Estimates for ideal, clean interfaces

estimated r²SCAN+rVV10 gives rhombohedral LiCoO2(10-14) on cubic Ba2MgWO6(100) an interface separation energy of 2.4 J/m^2.
estimated r²SCAN+rVV10 predicts that Cmcm LaRh(111) on Pm-3m ThRh3(110) has an interface separation energy of 3.3 J/m^2.
estimated r²SCAN+rVV10 gives oP10-CrB4(101) on cubic Ir(100) an interface separation energy of 5.1 J/m^2.
estimated r²SCAN+rVV10 predicts that cubic Cu3TaSe4(110) on TiO2(112) [I41/amd] has an interface separation energy of 0.4 J/m^2.